Approximate values from a learned model for possibly hypothetical materials (not simulated directly).

formula  symmetry  method  resistivity at 300 K [μΩ cm]
LiBa2Ni3H9  P-3m1  ML-PBEsol  7.7